Provenance: each value below was estimated by a machine-learned model emulating the named method, and none was calculated or measured. Some random noise has been added.

According to ML-r2SCAN, the interface segregation energy for an interstitial Co atom at the plane of contact between ZrH and Si(110) (remark: an idealized interface) equals about -2.2 eV.
Note on Sc on the Si sublattice paired with Na substituting for Si at nearest-neighbour distance in 4H-SiC: neutral-pair binding energy with ML-HSE06 is -0.2 eV.
The ML-r2SCAN value of the segregation energy for the In-on-Ge substitution at the Ge(111) face beneath a layer of Ni2Si (remark: an idealized interface) is about -0.79 eV.
With the ML-HSE06 functional, the binding energy of the added interstitial for interstitial vanadium held at a vacancy decorated with four Sn on adjacent substitutional sites in germanium (remark: all defects neutral) works out to 2.2 eV.
The ML-HSE06 result for the pairing energy (isolated neutral defects minus neutral pair, positive if bound) of a complex of interstitial B and the Sc_i defect at nearest-neighbour separation in SiGe (F-43m) is about 2.0 eV.
The ML-r2SCAN+rVV10 result for the interfacial work of separation (both surfaces relaxed, impurity retained by the one that binds it more strongly) of a layer of Ir(111) on a substrate of ZrO2(111) (baddeleyite structure) with 2.0e14 C atoms per square centimetre sandwiched between them (remark: this method failed a lab check: a work of adhesion's change between two substrates) is 1.22 J/m2.
For reference, the ML-r2SCAN interfacial segregation energy for a single Ta interstitial located at the Ge(001)/LaSi (FeB type) boundary (remark: an idealized interface) is -3.7 eV.
The ML-r2SCAN+rVV10 number for the relaxed adhesion energy (work per area to split the interface, minimized over which surface keeps the impurity) of Mo(110) on Co-ended FeSi-type CoSi(111) with F at an areal density of 4.0 nm^-2 where the two meet (remark: this method has passed no lab check, and failed one on pairs that react) is about 2.73 J/m².
Within the ML-r2SCAN+rVV10 approximation, the relaxed separation energy per unit area for LaPO4(010) (monazite structure) covered first with N at 1/4 monolayer coverage and then with Rh(001) (remark: this method failed a lab check: a work of adhesion's change between two substrates) takes the value 0.8 J/m2.
Using ML-r2SCAN, we find that the bulk-to-interface segregation energy for an extra F atom between lattice sites placed at the amorphous HfO1.22N0.52-on-SiGe(001) interface (remark: an idealized interface; a learned potential made the glass) is -2.09 eV.
ML-HSE06 | the nearest-neighbour configuration of Fe substituting for Ge and one Li atom in place of a host Ge atom in SiGe | complex binding energy (sum of the two neutral formation energies minus that of the neutral pair) | 0.4 eV
Modelling a pair of adjacent defects in θ-Al2O3 comprising Se substituting for O and a single Co interstitial with ML-HSE06, one finds that the binding energy (separated minus paired, all defects neutral) is 0.5 eV.
As for a complex of a vacancy on the F sublattice and a single C atom replacing Ca at nearest-neighbour separation in fluorite CaF2 (remark: all defects neutral), the pairwise binding energy with ML-HSE06 comes out at about 0.6 eV.
ML-r2SCAN+rVV10 predicts the work of separation (relaxed, with the impurity staying on whichever surface gives the lower energy) for W(110) in contact with anti-CdI2-type Nb2C(0001) across an interface containing 3/4 ML of C (remark: this method has passed no lab check, and failed one on pairs that react) to be 5.80 J/m2.
In ML-r2SCAN+rVV10, the interfacial work of separation associated with the Pd(001)/fluorite-type PbF2(111) interface with F at a coverage of 0.83 ML (remark: this method failed a lab check: a work of adhesion's change between two substrates) is 0.8 J/m².
Going by ML-HSE06, the pairing energy (isolated neutral defects minus neutral pair, positive if bound) for an extra Pd atom between lattice sites directly beside the Fe interstitial in fluorite CeO2 should be 1.4 eV.
Within ML-HSE06, the interstitial detachment energy (cost of moving the added interstitial far from the cluster, all species neutral) for the complex formed when one Pd atom in an interstitial position joins a cluster of two N substituted next to a vacancy in silicon comes to 2.65 eV.
Q: What is the ML-HSE06 pair dissociation energy (energy needed to split the neutral pair into isolated neutral defects) for the Hf_i defect and H substituting for Si side by side in SiGe, ordered as zinc blende (the real alloy is random)? A: 2.6 eV.
